TiAl2ZnSe9 (#12); ML-DFT (r2SCAN); incompressibility 23.2 GPa